Surrogate-model predictions for known or invented materials (not first-principles results):

Compound	Space group	System	Method	Remark	Result
MoOF3 (molybdenum oxide trifluoride)	Cm	-	ML-r2SCAN+U+rVV10	-	C12 11 GPa
Ag4(SO4)Te	P213	-	ML-r2SCAN	-	predicted spin-orbit-corrected direct band-gap energy 1.23 eV
Ca2GdNbO6	C2/m	-	ML-r2SCAN shifted to the HSE06 gap	-	Abbe value 30.8
lanthanum cobalt oxide La3CoO6	Cmcm	-	ML-r2SCAN	-	width of the widest forbidden frequency range between phonon bands 27 cm-1
Mg2AsBr	I-42d	-	ML-r2SCAN	-	C12 31 GPa
Mg3Ti5Nb2Tc3P9O44	R3c	-	ML-r2SCAN+U and HSE06	-	highest figure of merit for piezoelectric energy harvesting 0.64 GPa
Nb4Zn3Pt	R-3m	-	ML-r2SCAN	-	ρ0 × λ 17.1 ×10⁻¹⁶ Ω m²
La8PtFe2 intermetallic	C2/m	-	ML-r2SCAN	-	C44 14.8 GPa
Ge4As6P	Cc	-	ML-r2SCAN+rVV10	-	maximum plasma energy ħω_p 2.74 eV
Sc3Cu2Ga intermetallic	P-3m1	-	ML-r2SCAN	-	K/G 2.09
CaNiC2	Cc	-	ML-r2SCAN	-	reflectivity for light of wavelength 633 nm 41.5 %
wurtz-kesterite Ag2ZnSiS4	-	substitutional nitrogen on the sulfur site	ML-DD-RSH-CAM	further charges may be stable	transition level ε(1+/0) measured down from the CBM 3.04 eV
SrPb2O2Te	P21/m	-	ML-r2SCAN + SOC	-	linear-in-k valence-band spin-splitting parameter 0.0000 eV Å
CaAgZn	Imm2	-	ML-r2SCAN	-	unscreened free-carrier plasma energy ħω_p 4.94 eV
LaCo3Al2 intermetallic	P6/mmm	-	ML-r2SCAN	-	absorptive part of the interband relative permittivity at 3 eV 12.7
kesterite Cu2BeSnS4	-	tin-on-copper antisite defect, Δμ at the growth limit of lowest defect ΔHf	ML-r2SCAN with HSE06 band edges	further charges may be stable	defect formation energy ΔHD,q (q = +2, EF = EV) 1.11 eV